Surrogate-model predictions

| formula | theory | remark | result |
|---|---|---|---|
| cubic V3Si(100)/monoclinic MoO2(010) interface | ML-estimated r²SCAN+rVV10 | - | separation work 2.89 J m⁻² |
| cubic Au(110)/orthorhombic NiB(010) interface | ML-estimated r²SCAN+rVV10 | - | separation work 2.75 J m⁻² |
| Pm-3m YPt3(100) on I4mm BaSrTi2O6(110) [perovskite (100)] | ML-estimated r²SCAN+rVV10 | this method failed a lab check: work of separation | separation work 2.91 J m⁻² |
| tetragonal YB4(110)/cubic Ge(111) interface | ML-estimated r²SCAN+rVV10 | this method failed a lab check: work of separation | separation work 2.91 J m⁻² |
| P4/nmm WO3(001) on I-42m Cu2WS4(001) | ML-estimated r²SCAN+rVV10 | - | separation work 0.25 J m⁻² |
| orthorhombic KAs(001)/orthorhombic Ca3AsN(100) interface | ML-estimated r²SCAN+rVV10 | - | separation work 0.67 J m⁻² |
| tetragonal Ba2ZnN2(110)/tetragonal HfSiO4(100) interface | ML-estimated r²SCAN+rVV10 | - | separation work 0.74 J m⁻² |
| cubic LaNi2(100)/orthorhombic Ag2BaSnSe4(001) interface | ML-estimated r²SCAN+rVV10 | this method failed a lab check: work of separation | separation work 2.26 J m⁻² |
| I4/mmm Mn2Au(001) on Fm-3m NaF(100) | ML-estimated r²SCAN+rVV10 | this method failed a lab check: work of separation | separation work 0.96 J m⁻² |
| cubic Pd3Sn(100)/hexagonal Ru(0001) interface | ML-estimated r²SCAN+rVV10 | - | separation work 4.06 J m⁻² |
| tetragonal Mo3B2(201)/tetragonal InGaSb2(112) [zincblende (110)] interface | ML-estimated r²SCAN+rVV10 | this method failed a lab check: work of separation | separation work 2.12 J m⁻² |
| Pm-3m TbHg(100) on Fm-3m MgSe(100) | ML-estimated r²SCAN+rVV10 | this method failed a lab check: work of separation | separation work 1.26 J m⁻² |
| orthorhombic Y3Ge5(010)/cubic TbMg(110) interface | ML-estimated r²SCAN+rVV10 | - | separation work 1.83 J m⁻² |
| hexagonal Pd2Si(10-10)/rhombohedral NaLuS2(0001) interface | ML-estimated r²SCAN+rVV10 | this method failed a lab check: work of separation | separation work 0.61 J m⁻² |
| tetragonal Rb2HgO2(101)/cubic KBr(110) interface | ML-estimated r²SCAN+rVV10 | - | separation work 0.34 J m⁻² |
| Fm-3m NaI(100) on F-43m GaSb(100) | ML-estimated r²SCAN+rVV10 | - | separation work 0.37 J m⁻² |
| cubic Rh(110)/tetragonal Ba2SnO4(001) interface | ML-estimated r²SCAN+rVV10 | this method failed a lab check: work of separation | separation work 1.02 J m⁻² |
| Sr(001) on RhSi(001) (FeSi structure) | ML-estimated r²SCAN+rVV10 | this method has passed no lab check, and failed one on pairs that react | ideal work of separation (W_sep) 2.06 J m⁻² |
| P2/c InTaO4(110) on Fddd Sc2S3(001) | ML-estimated r²SCAN+rVV10 | - | separation work 0.86 J m⁻² |
| cubic TiRe(111)/cubic KF(100) interface | ML-estimated r²SCAN+rVV10 | this method failed a lab check: work of separation | separation work 0.78 J m⁻² |
| P4132 Nb3Al2C(110) on P41212 SiO2(100) | ML-estimated r²SCAN+rVV10 | this method failed a lab check: work of separation | separation work 2.75 J m⁻² |
| orthorhombic Nb3B4(001)/orthorhombic Nb2B3(010) interface | ML-estimated r²SCAN+rVV10 | - | separation work 6.76 J m⁻² |
| cubic Mo3Ga(110)/tetragonal AgGaTe2(110) interface | ML-estimated r²SCAN+rVV10 | this method failed a lab check: work of separation | separation work 2.79 J m⁻² |
| tetragonal ZrAl3(001)/cubic PaAs(100) interface | ML-estimated r²SCAN+rVV10 | - | separation work 2.33 J m⁻² |
| rhombohedral GaF3(01-12)/orthorhombic PbBr2(001) interface | ML-estimated r²SCAN+rVV10 | - | separation work 0.32 J m⁻² |
| Pm-3m YbHg(111) on Im-3m W(111) | ML-estimated r²SCAN+rVV10 | - | separation work 2.55 J m⁻² |
| P63/mmc VP(10-10) on Fm-3m PbSe(100) | ML-estimated r²SCAN+rVV10 | this method failed a lab check: work of separation | separation work 0.76 J m⁻² |
| hexagonal Pd2Ge(10-10)/cubic Mo3Al2C(100) interface | ML-estimated r²SCAN+rVV10 | - | separation work 3.98 J m⁻² |
| hexagonal V2AlC(0001)/tetragonal MnAl(201) interface | ML-estimated r²SCAN+rVV10 | - | separation work 4.38 J m⁻² |
| hexagonal Zr(0001)/hexagonal BeO(11-20) interface | ML-estimated r²SCAN+rVV10 | this method failed a lab check: work of separation | separation work 1.21 J m⁻² |
| trigonal SrMg2Sb2(0001)/tetragonal Ba2ZnN2(001) interface | ML-estimated r²SCAN+rVV10 | - | separation work 1.15 J m⁻² |
| tetragonal V3S(110)/orthorhombic Ca3VN3(001) interface | ML-estimated r²SCAN+rVV10 | this method failed a lab check: work of separation | separation work 2.1 J m⁻² |